Task: estimate the ML-r²SCAN+rVV10 with HSE06 band edges result for the nickel(001)/rock salt-structured sodium fluoride (110) interface.
Answer: φBn 3.16 eV

Q: What does ML-r²SCAN on a learned potential's paths give for interstitial Pd diffusion in intermetallic BaRh2Pd2 (I4/mmm) (path: the easiest)?
A: The E_mig is 0.61 eV.

Task: estimate the ML-r²SCAN+rVV10 and HSE06 result for rubidium copper chloride (RbCuCl3) (P6122).
Answer: static dielectric constant κ 6.46

Q: What does ML-r²SCAN give for Ge and Cu on each other's sites in Cu5Si2Ge3 (Pmmm) (charge: 0)?
A: The energy required to interchange two atoms on nearby lattice sites is 0.79 eV.

Q: What does ML-RPBE give for the (0001) face of calcium niobium oxide (Ca3NbO5) (P63/mmc)?
A: The DFT-RPBE adsorption energy E_ads of H is -0.41 eV.

Q: What does ML-r²SCAN+rVV10 give for Zr3AsC (Cmcm)?
A: The bulk modulus K is 161 GPa.

Task: estimate the ML-r²SCAN result for Pt alloyed with Re (T = 800 K).
Answer: free energy of solute segregation to grain boundaries 0.00 eV

Q: What does ML-r²SCAN+rVV10 give for the lanthanum(001)/titanium disilicide (001) (C49 type) interface (remark: this method failed a lab check)?
A: The interfacial work of separation is 2.62 J/m2.

Q: What does ML-r²SCAN+rVV10 give for KNa2P (Fm-3m)?
A: The mean κ_lat at room temperature with no phonon–isotope scattering (r2SCAN phonon BTE) is 1.57 W/(m K).

Task: estimate the ML-r²SCAN+rVV10 with HSE06 band edges result for the rhombohedral alumina(01-12)/tetragonal InGaAs2(100) [zincblende (110)] heterointerface.
Answer: VBO (Al2O3 − InGaAs2) -3.70 eV

Task: estimate the ML-r²SCAN+rVV10 result for amorphous Hf63Si19Ga18 oxide (remark: a learned potential made the glass).
Answer: ρ 7.38 g/cm3

Q: What does an ML model of the study of adsorption in HSE06 (starting from r²SCAN's structures) give for the intermetallic Ni12Rh7Ga4(001) surface (C2/m)?
A: The ΔE_H* (HSE06) is -0.67 eV.

Q: What does ML-r²SCAN give for lanthanum palladium phosphide (La3Pd4P4) (Immm)?
A: The E_form is -1.26 eV/atom.

Task: estimate the ML-PBE0 result for zinc yttrium aluminum oxide (Zn8Y15AlO32) (R-3m).
Answer: estimated band-gap energy 5.39 eV

Task: estimate the ML-r²SCAN+rVV10 with HSE06 band edges result for Al3Sc(111) on TeO2(101) (paratellurite structure).
Answer: φBn 1.46 eV

Q: What does ML-r²SCAN give for Sr87H13 glass (2.226 g/cc) (remark: a learned potential made the glass)?
A: The static dielectric constant is 13.9.

Task: estimate the ML-HSE06 result for O-site N (N_O) in DyOF (R-3m) (remark: further charges may be stable; 4f levels left out).
Answer: acceptor ionization energy (-/0) 2.42 eV

Task: estimate the ML-r²SCAN+rVV10 with HSE06 band edges result for the tetragonal K2MgH4(001)/rhombohedral neodymium aluminate (10-14) heterointerface (remark: 4f levels left out).
Answer: VBO (K2MgH4 − NdAlO3) 2.25 eV

Q: What does ML-r²SCAN give for the (131) face of lanthanum tin boride (La3SnB) (Cmmm)?
A: The surface energy γ is 0.83 J/m2.

Q: What does ML-HSE06 + spin-orbit coupling give for the interface of AlxGa1−xAs (x = 0.125) with AlxGa1−xAs (x = 0.9375) grown on InP(001) (remark: this method failed a lab check)?
A: The VBO (Al0.125Ga0.875As − Al0.9375Ga0.0625As) is 0.47 eV.

Q: What does ML-r²SCAN give for Ge in hcp Co at 800 K?
A: The free energy of solute segregation to grain boundaries is -0.28 eV.

Q: What does ML-r²SCAN give for gadolinium diboride on an AlGaSb2(110) substrate?
A: The interfacial energy γ is 0.53 J/m2.

Q: What does ML-HSE06 give for O vacancy in C10H18O2 (C2) (remark: further charges may be stable)?
A: The acceptor ionization energy (-/0) is 5.57 eV.

Task: estimate the ML-HSEsol result for barium magnesium cadmium sulfide (Ba2Mg3Cd5S10) (P-4m2).
Answer: static dielectric constant κ 10.2

Q: What does ML-r²SCAN give for zirconium monohydride on a SiGe(100) substrate?
A: The interfacial energy γ is -0.26 J/m2.

Q: What does ML-r²SCAN+rVV10 give for Al0.64Si0.25B0.11O1.045N0.387 glass (remark: a learned potential made the glass)?
A: The ρ is 2.90 g/cm3.

Task: estimate the ML-r²SCAN result for Y12Co6Ge (Im-3).
Answer: G-modulus 31.9 GPa

Task: estimate the ML-HSE06 + spin-orbit coupling result for AlAs0.25Sb0.75/In0.6875Ga0.3125As on AlP0.3125Sb0.6875(001) (remark: this method failed a lab check).
Answer: VBO (AlAs0.25Sb0.75 − In0.6875Ga0.3125As) 0.16 eV

Task: estimate the ML-r²SCAN result for Zr0.7La0.3O0.74N0.74 glass (remark: a learned potential made the glass).
Answer: static dielectric constant 28.4

Task: estimate the ML-r²SCAN result for the LiMg7InHg2S2(13-41) surface (R-3).
Answer: workfunction 3.48 eV

Task: estimate the ML-r²SCAN+rVV10 result for the intermetallic TiIn(103) surface (P4/mmm).
Answer: workfunction 4.21 eV

Q: What does ML-r²SCAN give for the (11-22) face of strontium zinc gallium nitride (Sr11ZnGaN9) (P63/mcm) (from the bulk band edges)?
A: The VBM depth below vacuum is 2.34 eV.